Estimated by a model fitted to DFT

Q: What does estimated r2SCAN+rVV10 give for a CeO2 (110) [Fm-3m]/HgCdTe2 (001) [P-4m2] [zincblende (100)] stack?
A: The separation work is 0.4 J m⁻².

Task: estimate the estimated r2SCAN+rVV10 result for a PdCu3 (110) [Pm-3m]/ScPt3 (100) [Pm-3m] stack.
Answer: separation work 3.4 J m⁻²

Q: What does estimated r2SCAN+rVV10 give for a PtCoO2 (0001) [R-3m]/PbSe (111) [Fm-3m] stack (remark: this method failed a lab check: work of separation)?
A: The separation work is 2.5 J m⁻².

Q: What does estimated r2SCAN+rVV10 give for I4/m Nb4N5(100) on Pm-3m TbZn(100)?
A: The separation work is 3.4 J m⁻².

Task: estimate the estimated r2SCAN+rVV10 result for a Mo2B (211) [I4/mcm]/Pd3Sn (100) [Pm-3m] stack.
Answer: separation work 4.1 J m⁻²

Q: What does estimated r2SCAN+rVV10 give for a Nb3Si (110) [P4_2/n]/LuIr2 (110) [Fd-3m] stack?
A: The separation work is 5.6 J m⁻².

Task: estimate the estimated r2SCAN+rVV10 result for I41/amd Sn(101) on P63/mmc Ta4AlC3(0001).
Answer: separation work 3.1 J m⁻²

Task: estimate the estimated r2SCAN+rVV10 result for an Al3Sc (111) coating on lithium niobate-structured LiTaO3 (10−10) (remark: this method failed a lab check: a work of adhesion's change between two substrates).
Answer: ideal work of separation (W_sep) 1.3 J m⁻²